Estimates for ideal, clean interfaces

{"compound": "Fm-3m ScSb(100) on Pm-3m LaPb3(110)", "method": "ML-predicted r²SCAN+rVV10", "work of separation W_sep [J/m^2]": 1}
{"compound": "YNi₂(100)/K₃Sb(0001)", "method": "ML-predicted r²SCAN+rVV10", "remark": "this method failed a lab check: work of separation", "work of separation W_sep [J/m^2]": 0.9}
{"compound": "Ta₂Ni(211)/BaPd(010)", "method": "ML-predicted r²SCAN+rVV10", "work of separation W_sep [J/m^2]": 2.1}
{"compound": "HoRh(111)/PbClF(001)", "method": "ML-predicted r²SCAN+rVV10", "remark": "this method failed a lab check: work of separation", "work of separation W_sep [J/m^2]": 1.2}